Surrogate-model predictions

Crystal & Functional & Remark & Ideal work of separation (W$_{sep}$) [J/m2] \\
\hline
cubic cadmium fluoride (111) with an orthorhombic Hf$_{3}$AlN(021) overlayer & ML-r2SCAN+rVV10 & this method failed a lab check: work of separation & 2.47 \\
half-Heusler ThNiSn(110) with a cubic cobalt disilicide (110) overlayer & ML-r2SCAN+rVV10 & this method failed a lab check: work of separation & 2.82 \\